crystal  symmetry  system  theory  remark  (+/0) thermodynamic transition level below the conduction band edge [eV]
In5P3S3  Pmm2  F-for-S substitution  ML-DD-RSH-CAM  further charges may be stable  0.1
BaMo4O8(PO4)2  I-42m  Nb on Mo's site  ML-r2SCAN with HSE06 band edges  further charges may be stable  2.3
RbLiH10C13N12  P4/nmm  Nb on N's site  ML-r2SCAN with HSE06 band edges  further charges may be stable  2.9
CdZn2Se3  Cc  Se on the Zn site  ML-HSE06  further charges may be stable  1.5
SrCdS2  Pmn2_1  Co-for-Sr substitution  ML-r2SCAN+rVV10 with HSE06 band edges  further charges may be stable  2.3
BaNa8SrP4  R-3m  Mg on Na's site  ML-r2SCAN with HSE06 band edges  further charges may be stable  0.0
MgSiO3  R-3  O vacancy  ML-DD-RSH-CAM  further charges may be stable  4.5
Ba2LaSbS6  R-3  Te-for-Sb substitution  ML-r2SCAN with HSE06 band edges  further charges may be stable  0.6
MgHgZn2Se4  I-42m  Hf-for-Mg substitution  ML-HSE06  further charges may be stable  0.1
HfS3  P2_1/m  Sb-for-S substitution  ML-DD-RSH-CAM  further charges may be stable  0.9
SmAgSe2  P-421m  Sr on Ag's site  ML-r2SCAN with HSE06 band edges  further charges may be stable; 4f levels left out  0.0
Cu2MgO4  I41/a  Al on Mg's site  ML-r2SCAN with HSE06 band edges  further charges may be stable  0.1